Estimates, from a fitted model

For each compound: ML-estimated band gap [eV]; ML-estimated formation energy [eV/atom]
Rb3Al2P3O12 | 7.08 -2.87
SiTe3Rh | 0.54 -0.33
RbTaSe2O7 | 4.50 -1.83
BaBeSnS4 | 3.01 -1.31
BaWS2O9 | 3.83 -2.08
INSe | 2.06 0.42
GaS6Sr2Ta | 1.89 -1.60
BaAg2SnTeSe3 | 1.28 -0.78